Surrogate-model predictions

formula; symmetry; case; method; migration barrier [eV]
YF₃; Pnma; interstitial B (Bᵢ) diffusion, orthorhombic, q = -1; ML-estimated hybrid DFT (HSE06); 1.14
SiC; P6₃mc; diffusion of the Sc_{C}-V_{C} complex, 4H, q = -2; estimated hybrid DFT (HSE06); 4.33
SnO; P4/nmm; interstitial Zr (Zrᵢ) diffusion, tetragonal, q = +4; ML-predicted DFT (r2SCAN); 1.24
Ge; Fd3̄m; diffusion of the I_{Ge}-V_{Ge} complex, diamond-cubic, q = -1; ML-estimated DFT (r2SCAN); 1.39
ZnO; P6₃mc; interstitial N (Nᵢ) diffusion, wurtzite, q = +3; surrogate DFT (r2SCAN); 1.55
YOF; R3̄m; interstitial Na (Naᵢ) diffusion, rhombohedral, q = +1; ML-estimated DFT (r2SCAN); 1.97
Al₅Y₃O₁₂; Ia3̄d; interstitial Br (Brᵢ) diffusion, garnet, q = +1; surrogate DFT (r2SCAN); 1.08
ZnTe; F-43m; Be migration by the interstitial mechanism, zinc-blende, charge +2; ML-DFT (r2SCAN); 0.51
Si₃N₄; P6₃/m; interstitial Ta (Taᵢ) diffusion, β-phase, q = 0; ML-predicted DFT (r2SCAN); 0.62
ordered Hf₀.₅Zr₀.₅O₂; Pc; interstitial Mn (Mnᵢ) diffusion, ordered ferroelectric, q = 0; ML-hybrid DFT (HSE06); 1.87
BeO; P6₃mc; interstitial Zr (Zrᵢ) diffusion, wurtzite, q = +4; ML-DFT (r2SCAN); 2.9
Al2O3; R-3c; N migration by the interstitial mechanism, corundum, charge +1; ML-estimated hybrid DFT (HSE06); 2.73
GaAs; F4̄3m; interstitial F (Fᵢ) diffusion, zinc-blende, q = +1; surrogate hybrid DFT (HSE06); 1.66
Sc2O3; Ia-3; Ta migration by the interstitial mechanism, bixbyite, charge +2; ML-predicted DFT (r2SCAN); 2.32
CdTe; F-43m; Sn migration by the interstitial mechanism, zinc-blende, charge +1; ML-estimated DFT (r2SCAN); 0.64
AlN; P6₃mc; interstitial Mn (Mnᵢ) diffusion, wurtzite, q = +1; ML-predicted hybrid DFT (HSE06); 2.59
ZnS; F4̄3m; diffusion of the Si_{Zn}-V_{Zn} complex, zinc-blende, q = 0; estimated DFT (r2SCAN); 2.14
TaLiO₃; R3c; interstitial Fe (Feᵢ) diffusion, rhombohedral, q = 0; ML-predicted DFT (r2SCAN); 0.75
In₂O₃; Ia3̄; diffusion of the Te_{O}-V_{O} complex, bixbyite, q = 0; surrogate DFT (r2SCAN); 3.25
NiSi; Pnma; diffusion of the Se_{Si}-V_{Si} complex, orthorhombic; estimated DFT (r2SCAN); 1.61
C; Fd3̄m; interstitial Ag (Agᵢ) diffusion, diamond-cubic, q = +1; estimated hybrid DFT (HSE06); 2.77
ZrO₂; P2₁/c; interstitial Ti (Tiᵢ) diffusion, monoclinic, q = 0; ML-estimated hybrid DFT (HSE06); 2.53
InP; F4̄3m; diffusion of the S_{P}-V_{P} complex, zinc-blende, q = -2; surrogate DFT (r2SCAN); 2.38
TiO₂; I4₁/amd; diffusion of the As_{Ti}-V_{Ti} complex, anatase, q = -3; surrogate DFT (r2SCAN); 2.44